| formula | symmetry | method | high-frequency dielectric constant |
|---|---|---|---|
| ordered Mg0.5Zn0.5Cl2 | #14 | ML-hybrid DFT (HSE06) | 2.75 |